Compound & Space group & Theory & Incompressibility [GPa] \\
\hline
Zr$_4$Fe$_2$Be$_5$Si & Amm2 & ML-r2SCAN meta-GGA & 123 \\
Ca$_2$Ag$_3$Zn & Fmmm & ML-r2SCAN meta-GGA & 49.5 \\
KTl$_2$Co$_2$F$_7$ & C2 & ML-r²SCAN+U & 51.3 \\
Y$_8$Se$_3$S$_9$O$_{48}$ & Pmma & ML-r²SCAN+rVV10 & 51.9 \\
C$_2$F$_8$Br$_3$CdN & P2$_1$/c & ML-r²SCAN+rVV10 & 13.9 \\
HfFe$_3$W$_2$Re$_6$ & Cm & ML-r2SCAN meta-GGA & 285 \\
LiBe$_8$GaSe$_2$S$_8$ & P2/m & ML-r²SCAN+rVV10 & 68 \\
Ti4CaC5 & I4/m & ML-r2SCAN meta-GGA & 202 \\